# ML estimates for known or invented materials (not first-principles results)

ML-r2SCAN+rVV10 run on AuEu2Na6Cs3I14 (space group P31) finished: mean electron effective mass = 1.57 m_e
ML-r2SCAN+rVV10 run on KNaWS4 (space group P21/m) finished: mean electron effective mass = 1.41 m_e
ML-r2SCAN run on Sc2CHF (space group P3m1) finished: mean electron effective mass = 0.70 m_e
ML-r2SCAN+rVV10 run on C11H17Br2N3Be (space group P-1) finished: mean electron effective mass = 7.3 m_e
ML-r2SCAN run on Mo2Bi2HoClO10 (space group P3m1) finished: mean electron effective mass = 2.14 m_e
ML-r2SCAN run on ScKC8O8 (space group P4/mcc) finished: mean electron effective mass = 1.92 m_e
ML-r2SCAN+rVV10 run on SrSc2S4 (space group Pnma) finished: mean electron effective mass = 0.67 m_e
ML-r2SCAN+U run on CoSr2SbO6 (space group C2/m) finished: mean electron effective mass = 12.6 m_e